Surrogate-model predictions

Fd-3m HfW2(111) on Cmcm BaPdS2(110) | estimated r2SCAN+rVV10 (remark: this method failed a lab check: work of separation) | W_sep 3.3 J m-2
Ti(10-11)/ScSi(111) stack | estimated r2SCAN+rVV10 | W_sep 3.21 J m-2
Nb2GaC(0001)/ThN(100) stack | estimated r2SCAN+rVV10 | W_sep 2.79 J m-2
NbO(100)/MoB2(10-14) stack | estimated r2SCAN+rVV10 | W_sep 3.97 J m-2
TaTe2(20-1)/TaSb2(10-1) stack | estimated r2SCAN+rVV10 | W_sep 0.46 J m-2
Fd-3m LaRh2(110) on Fm-3m CaF2(110) | estimated r2SCAN+rVV10 (remark: this method failed a lab check: work of separation) | W_sep 1.11 J m-2
P4/mmm FePd(001) on Fm-3m ZrB12(100) | estimated r2SCAN+rVV10 | W_sep 5.56 J m-2
Cu3Au(111)/anti-CdI2-type Nb2C(0001) stack | estimated r2SCAN+rVV10 (remark: this method has passed no lab check, and failed one on pairs that react) | W_sep 4.07 J m-2
Fm-3m ErAs(100) on P-43m Cu3VSe4(100) | estimated r2SCAN+rVV10 (remark: this method failed a lab check: work of separation) | W_sep 1.05 J m-2
NbIr3(111)/InBr(010) stack | estimated r2SCAN+rVV10 (remark: this method failed a lab check: work of separation) | W_sep 1.38 J m-2
Bi2O2Te(112)/Sr3P4(010) stack | estimated r2SCAN+rVV10 | W_sep 1.05 J m-2
CoSi(111)/fcc Co(111) stack | estimated r2SCAN+rVV10 | W_sep 3.71 J m-2